Machine-learning estimates, not calculations

La(001) bonded to YF3(111) (β-YF3 structure) by surrogate r²SCAN+rVV10 (remark: this method failed a lab check: a work of adhesion's change between two substrates) → interfacial work of separation 0.9 J/m2
Fm-3m Cu(100)/Fd-3m La2Sn2O7(100) by surrogate r²SCAN+rVV10 (remark: this method failed a lab check: work of separation) → interfacial work of separation 1.16 J/m2
I4/mmm Pt2Si(100)/R3m BaTiO3(11-20) by surrogate r²SCAN+rVV10 (remark: this method failed a lab check: work of separation) → interfacial work of separation 1.35 J/m2
Fm-3m ScSb(100) on Fd-3m SrPd2(100) by surrogate r²SCAN+rVV10 → interfacial work of separation 1.75 J/m2
Cr(110) bonded to ZnF2(110) (rutile structure) by surrogate r²SCAN+rVV10 (remark: this method failed a lab check: a work of adhesion's change between two substrates) → interfacial work of separation 1.17 J/m2
I4/m Ti4O5(001)/I4/mmm WSi2(001) by surrogate r²SCAN+rVV10 → interfacial work of separation 2.65 J/m2
I4/mmm Pt2Si(112)/Pm-3m RbGeI3(110) by surrogate r²SCAN+rVV10 (remark: this method failed a lab check: work of separation) → interfacial work of separation 0.82 J/m2
Pbam Ru5Si3(010)/R-3c CaCO3(10-14) by surrogate r²SCAN+rVV10 (remark: this method failed a lab check: work of separation) → interfacial work of separation 0.96 J/m2
I41/amd YSi2(103) on P4/mmm TiAl(101) by surrogate r²SCAN+rVV10 → interfacial work of separation 2.44 J/m2
Fm-3m HgPo(100) on Pmc21 AlGaN2(010) [wurtzite (10-10)] by surrogate r²SCAN+rVV10 (remark: this method failed a lab check: work of separation) → interfacial work of separation 1.01 J/m2
P6/mmm SrPd5(10-10)/Pm-3m TiTc(110) by surrogate r²SCAN+rVV10 → interfacial work of separation 4.28 J/m2
Im-3m Na(111) on F-43m SiC(111)A by surrogate r²SCAN+rVV10 (remark: this method failed a lab check: work of separation) → interfacial work of separation 1.48 J/m2
Pm-3m SrHg(110)/Fm-3m Cu(100) by surrogate r²SCAN+rVV10 → interfacial work of separation 2.11 J/m2
Pm-3m NbO(100)/I4/mcm Ta2B(001) by surrogate r²SCAN+rVV10 → interfacial work of separation 4.69 J/m2
Pmmn RuB2(110)/Fd-3m SrPd2(110) by surrogate r²SCAN+rVV10 → interfacial work of separation 3.35 J/m2
Pm-3m LaPd3(100)/P6_3/mmc PtSn(10-10) by surrogate r²SCAN+rVV10 → interfacial work of separation 2.82 J/m2
R-3c FeBO3(10-11) on P63/mmc BaNiO3(11-20) by surrogate r²SCAN+rVV10 → interfacial work of separation 1.22 J/m2
Sr(001) bonded to Pd-terminated PdCoO2(0001) (delafossite structure) by surrogate r²SCAN+rVV10 (remark: this method has passed no lab check, and failed one on pairs that react) → interfacial work of separation 2.71 J/m2
Fm-3m NbN(100)/R-3m KPrTe2(10-14) by surrogate r²SCAN+rVV10 (remark: this method failed a lab check: work of separation) → interfacial work of separation 0.86 J/m2
Pbam Ru5Si3(010) on Cmcm Ta3N5(001) by surrogate r²SCAN+rVV10 (remark: this method failed a lab check: work of separation) → interfacial work of separation 2.71 J/m2
Fddd TiSi2(010)/Pm-3m HoRh(110) by surrogate r²SCAN+rVV10 → interfacial work of separation 3.04 J/m2
C2/c CaAl4O7(100)/R-3m B6O(10-11) by surrogate r²SCAN+rVV10 → interfacial work of separation 2.01 J/m2
P-6m2 ZrTe(10-11) on P-31m BaSb2O6(10-12) by surrogate r²SCAN+rVV10 (remark: this method failed a lab check: work of separation) → interfacial work of separation 2.56 J/m2
Pnma Ir3Si4(100)/Pm-3m CsPbCl3(100) by surrogate r²SCAN+rVV10 (remark: this method failed a lab check: work of separation) → interfacial work of separation 0.79 J/m2